formula; space group; functional; ε_2^inter(1.5 eV)
Au4Al; Imma; ML-DFT-r2SCAN; 23.5
SnCuNiMg; F-43m; ML-DFT-r2SCAN; 5.45
RhHf4C2; Cmcm; ML-DFT-r2SCAN; 22.4
Ba6CaAg2Sb9Ru3; P4/mmm; ML-DFT-r2SCAN; 12.8
W2Ca4Ta3; C2/m; ML-DFT-r2SCAN; 18.8
Al2AgNi3Hf2; P3m1; ML-DFT-r2SCAN; 14.9
Co3Hf2Y; P4/mmm; ML-DFT-r2SCAN; 13.8
Bi3ZnPt4Y2; P-4m2; ML-DFT-r2SCAN; 20.5
CoGd9; Pnma; ML-DFT-r2SCAN; 22.4
InZn8Al4Mn3; Pmmm; ML-DFT-r2SCAN; 34.2
Be13Zr; Fm-3c; ML-DFT-r2SCAN; 17.9
Ca2SrBa2; Cmmm; ML-DFT-r2SCAN; 11.8